According to ML-r²SCAN+rVV10, glassy Si-Sr-W-O (cation ratio Si:Sr:W = 70:18:12) (remark: a learned potential made the glass) has a per-atom formation energy of -2.93 eV atom⁻¹.

According to ML-r²SCAN+rVV10, tetragonal BaAl2Te4(100) on top of rock-salt MgO(100) (remark: this method failed a lab check) has a work per unit area to separate the interface into two free surfaces of 0.22 J/m2.

At the ML-r²SCAN level, a (011) slab of KAg3Te2 (space group #72) (from the bulk band edges) shows a valence band maximum below the vacuum level of 4.41 eV.

At the ML-r²SCAN level, LaAgIn3 (space group #107) shows a B0 of 64 GPa.

At the ML-r²SCAN level, the Sc3Lu/ZrO2 interface (remark: a learned potential made the glass) shows a W_sep (unrelaxed) of 5.10 J/m2.

According to ML-r²SCAN, CsTi2(PO3F)2(PO4)F2 (space group #13) has a hole eff. mass of 7.7 mₑ.

According to ML-r²SCAN, the point defect V_Al (q = 0) in Al6Cu10Ir5 (space group #65) (aluminum-rich environment) has a defect formation energy of 2.43 eV.

According to ML-r²SCAN+rVV10, glassy aluminum-tellurium-selenium (34 at.% Al, 16 at.% Te and 50 at.% Se) (remark: a learned potential made the glass) has a per-atom formation energy of -0.67 eV atom⁻¹.

According to ML-r²SCAN, La15Y5Co2Si6O48 (space group #10) has a shear modulus of 62 GPa.

According to ML-r²SCAN+rVV10, hexagonal La10Si8O3(10-10) on top of tetragonal Cu2CdSnS4(001) (remark: this method failed a lab check) has a work per unit area to separate the interface into two free surfaces of 1.96 J/m2.

At the ML-r²SCAN with hybrid band edges level, In0.9Y0.1O1.5 on GaN (remark: a learned potential made the glass; this method failed a lab check) shows an electron injection barrier of -1.49 eV.

According to ML-r²SCAN, InAlAs2(110) covered by PdAs2 has an interfacial energy of 0.88 J/m2.

According to ML-r²SCAN+U, PtNb3(AsO4)6 (space group #1) has a conduction-band effective mass of 9.9 mₑ.

According to ML-r²SCAN, InAlP2(001) covered by Ir2Si has an interfacial energy of 0.73 J/m2.

According to ML-r²SCAN, ZnO(0001) covered by CaAl2 has an interfacial energy of -5.20 J/m2.

According to ML-r²SCAN, Ac/Hf site exchange in AcHf2N3 (space group #194) (charge: 0) has a swap energy ΔE_swap for two nearby atoms of 3.56 eV.

At the ML-r²SCAN level, a (111) slab of Hf3Sn3Rh2Au (space group #51) shows an E_vac − EF of 4.19 eV.

At the ML-r²SCAN level, InZn7Hf8F48 (space group #2) shows a shear modulus of 23.3 GPa.

At the ML-r²SCAN level, Ca2ScNbO6 (space group Pc) shows a formation energy per atom of -3.42 eV atom⁻¹.

According to ML-r²SCAN with HSE06 band edges, Si on C's site in Al2CTe (space group I-42d) (in the growth that favours it most) (remark: further charges may be stable) has a ΔHf (EF = E_VBM + Eg/2) of 1.84 eV.

According to ML-r²SCAN+rVV10, Ca12TaBP2S9 (space group Cmcm) has an estimated band gap of 0.40 eV.

According to ML-r²SCAN, a (110) slab of Sr2RuH6 (space group #225) (from the bulk band edges) has a valence band maximum below the vacuum level of 4.55 eV.

At the ML-r²SCAN+rVV10 with HSE06 band edges level, Im-3m Nb(110) on Fm-3m BaO(100) (remark: this method failed a lab check) shows an n-SBH of -0.01 eV.

According to ML-r²SCAN+rVV10 with HSE06 band edges, the rhombohedral HgIn(11-20)/rhombohedral BaSnF6(01-12) contact (remark: this method failed a lab check) has an n-SBH of 0.88 eV.

According to ML-RPBE, the (10-10) surface of PdSn (space group P63/mmc) has a RPBE adsorption energy of H of 0.05 eV.

At the ML-r²SCAN level, a (10-1) slab of Sr11V7As7PbO47 (space group #8) shows a specific surface energy of 0.62 J/m2.

At the ML-r²SCAN level, Si31P2Se32S31 (space group #1) shows a formation energy per atom of -0.55 eV atom⁻¹.

According to ML-HSE, BaLaAuTeS2 (space group Cmcm) has an optical permittivity ε_opt of 6.41.

According to ML-r²SCAN+rVV10, CeS2Se (2L) (remark: this method failed a lab check) has an energy per unit area required to separate the layers of 0.344 J/m2.

At the ML-r²SCAN+rVV10 with HSE06 band edges level, monolayer MoSSe (Se side down) on ZrSiS (remark: this method failed a lab check) shows an n-SBH of 1.25 eV.

According to ML-r²SCAN+rVV10, trigonal SrMg2N2(10-11) on top of monoclinic CuAl(11-2) (remark: this method failed a lab check) has a work per unit area to separate the interface into two free surfaces of 1.68 J/m2.

According to ML-r²SCAN, ScZr2Fe (space group #71) has a Drude plasma frequency of 3.61 eV.